Machine-learning estimates, not calculations

{"formula": "MnAs(10-11) (P6_3/mmc) on MoSi2(101) (I4/mmm)", "xc": "ML-r2SCAN+rVV10", "work of separation [J/m²]": 2.18}